# Values estimated by a neural network for materials that may not exist (not simulated directly)

ML-r2SCAN predicts that In5Al3(BO3)8 (space group R-3) has a m_e* of 0.5 m0.